Output of a DFT surrogate for known or invented materials (not first-principles results).

Crystal & Space group & Method & Result \\
\hline
MgMn$_{2}$Si$_{4}$O$_{12}$ & #2 & ML-r²SCAN+U & lattice vibrational free energy at 600 K 7 meV/atom \\
La$_{3}$Fe$_{2}$O$_{7}$ (lanthanum iron oxide) & #139 & ML-r2SCAN & r.m.s. Fermi speed 3.10 ×10⁵ m/s \\
chalcopyrite LiGaSe$_{2}$ & - & ML-r²SCAN+rVV10 & energy separation between the two highest valence bands 0.152 eV \\
Pd4Zn4Au & I4/mmm & ML-r2SCAN & DOS at E$_{F}$ 0.271 per eV per atom \\